Estimated by a model fitted to DFT

crystal; symmetry; case; theory; remark; result
3C-SiC; -; Ca on interstitial sites in the +2 charge state; ML-predicted HSE06; -; kinetic barrier to long-range diffusion 2.29 eV
zinc-blende GaAs; -; substitutional sulfur on the arsenic sublattice beside a Lu_Ga substitution; ML-estimated HSE06; -; binding energy of the +1 complex 0.3 eV
polar orthorhombic HfO2; -; single Lu atom replacing Hf next to the N_i defect; estimated HSE06; -; defect-pair binding energy for Lu_Hf(-1) + N_i(+1) → Lu_Hf–N_i(0) 0.41 eV
germanium; -; O on Ge's site next to interstitial F; estimated HSE06; -; binding energy (positive if they attract) (Fermi level at the conduction band's bottom) 0.96 eV
wurtzite BeO; P63mc; Zr_Be substitutional defect paired with a single H interstitial at nearest-neighbour distance; ML-HSE06; -; fixed-charge binding energy (q = 0) 2.38 eV
θ-Al2O3; -; 1NN complex of Sr at a site normally held by Al with Cd occupying one Al site; ML-estimated HSE06; -; binding energy of the pair in charge state +2 0.3 eV
SiGe, ordered as zinc blende (the real alloy is random); -; Cr_i-O_i pair; ML-estimated HSE06; -; stabilization energy of the pair in Cr_i(+2) + O_i(0) → Cr_i–O_i(+2) 0.53 eV
Ga2O3; C2/m; N migration by the interstitial mechanism, β-phase, charge -1; estimated HSE06; -; migration barrier 1.42 eV
β-Si3N4; P63/m; one Sn atom in place of a host Si atom adjacent to In on the Si sublattice; ML-predicted HSE06; shallow levels aren't counted; position of the +1/0 level above the VBM 0.04 eV
wurtzite AlN; -; Cl on N's site next to Si on N's site; ML-predicted HSE06; -; binding energy of the complex formed via Cl_N(+2) + Si_N(-1) → Cl_N–Si_N(+1) 1.18 eV
HfZrO4; Pc; mobile interstitial Cr, q = +4, ordered ferroelectric; estimated r2SCAN; -; energy barrier for diffusion (excluding formation) 2.26 eV
monoclinic ZrO2; P21/c; complex of boron in place of one zirconium atom and interstitial lithium; ML-predicted HSE06; -; E_B (neutral) 5.4 eV
bixbyite In2O3; Ia-3; empty O lattice site next to the Ga_In substitutional defect; estimated HSE06; -; charge-neutral pair binding energy 0.41 eV
α-quartz SiO2; P3221; nitrogen at an oxygen site paired with an O_i interstitial; ML-HSE06; -; binding energy evaluated at the valence band's top 1.85 eV
wurtzite GaN; P63mc; Si on Ga's site next to interstitial C; ML-predicted HSE06; shallow levels aren't counted; +1/0 level relative to the VBM 2.32 eV
zinc-blende AlAs; -; C at an interstitial site as a nearest neighbour of one Fe atom in an interstitial position; ML-predicted HSE06; shallow levels aren't counted; transition level above valence band (+1/0) 0.73 eV